A fitted model's guesses for real and hypothetical materials:

1. NbC/GaN (0001) Schottky contact: ML-r2SCAN with HSE06 band edges (remark: this method failed a lab check) n-type Schottky barrier 1.1 eV
2. PdGa on β-Ga2O3(100): ML-r2SCAN with HSE06 band edges (remark: this method failed a lab check) n-type Schottky barrier 0.6 eV
3. ScPd3/GaP (110) Schottky contact: ML-r2SCAN with HSE06 band edges (remark: this method failed a lab check) n-type Schottky barrier 1.2 eV
4. Au2Pb/ZnSe (110) Schottky contact: ML-r2SCAN with HSE06 band edges (remark: this method failed a lab check) n-type Schottky barrier 1.1 eV
5. Ta3B4 on ZnO(000-1): ML-r2SCAN with HSE06 band edges (remark: this method failed a lab check) n-type Schottky barrier 0.0 eV
6. Re/AlGaN2 (10-10) Schottky contact: ML-r2SCAN with HSE06 band edges (remark: this method failed a lab check) n-type Schottky barrier 1.9 eV
7. TaAl3/c-BN (110) Schottky contact: ML-r2SCAN with HSE06 band edges (remark: this method failed a lab check) n-type Schottky barrier 2.9 eV
8. YRh/InGaP2 (001) Schottky contact: ML-r2SCAN with HSE06 band edges (remark: this method failed a lab check) n-type Schottky barrier 0.5 eV